Machine-learning estimates, not calculations

With estimated r²SCAN+rVV10, we obtain for hexagonal NiSb(10-10) on a rhombohedral NaLuS2(0001) substrate (remark: this method failed a lab check: work of separation) a work of separation W_sep of 0.43 J m-2.
With estimated r²SCAN+rVV10, we obtain for rhombohedral Sr2NBr(0001) on a rhombohedral YOF(0001) substrate a work of separation W_sep of 0.22 J m-2.